Surrogate-model predictions

gallium(III) nitride, (Cu<sub>i</sub> + v<sub>Ga</sub>) complex; estimated HSE06; binding energy (positive if they attract) (v_Ga(-1) + Cu_i(+1) → v_Ga–Cu_i(0)) 3.58 eV
monoclinic HfO2 [P21/c], vacancy of Hf next to interstitial Na; ML-HSE06; binding energy (positive if they attract) (v_Hf(+1) + Na_i(+1) → v_Hf–Na_i(+2)) 1.48 eV
rutile GeO2 [P42/mnm], Nb on Ge's site next to P on O's site; surrogate HSE06; binding energy (positive if they attract) (Nb_Ge(+1) + P_O(0) → Nb_Ge–P_O(+1)) -0.01 eV
HZO [Pc], (In<sub>Zr</sub> + F<sub>O</sub>) complex, alloy in an ordered configuration; ML-predicted HSE06; binding energy (positive if they attract) (F_O(-1) + In_Zr(-1) → F_O–In_Zr(-2)) 0.68 eV